Learned estimates of DFT results for known or invented materials (not simulated directly)

* β-Ga<sub>2</sub>O<sub>3</sub>(001)–Fe interface: ML-r²SCAN interfacial energy γ 3.71 J m⁻²
* bromine in silver at 400 K: ML-r²SCAN free energy of solute segregation to grain boundaries -0.60 eV
* monoclinic holmium(III) oxide(001): ML-r2SCAN+rVV10 (remark: 4f levels left out) ionisation energy 6.33 eV
* SrHfO<sub>3</sub>/KNbO<sub>3</sub> grown on AgNb<sub>0.75</sub>Sb<sub>0.25</sub>O<sub>3</sub>(001): an ML model of a dielectric-dependent hybrid + SOC (remark: this method failed a lab check) band offset CBM(KNbO<sub>3</sub>) − CBM(SrHfO<sub>3</sub>) -3.08 eV
* Mg<sub>2</sub>Nb<sub>7</sub>In<sub>3</sub>Rh<sub>2</sub> (R-3, no. 148): ML-r²SCAN resistivity ρ at 300 K 99 μΩ·cm
* Ag<sub>2</sub>BiSbS<sub>4</sub> (P2/m, no. 10): ML-HSE06 predicted E<sub>g</sub> 0.48 eV
* ordered MgTe<sub>0.25</sub>Se<sub>0.5</sub>S<sub>0.25</sub> (R3m, no. 160), neutral S vacancy (VS), S-rich chemical potentials: ML-r²SCAN formation energy 4.76 eV
* NH<sub>4</sub>Au(SCN)<sub>2</sub> (R-3, no. 148): ML-r²SCAN ε(0) 6.53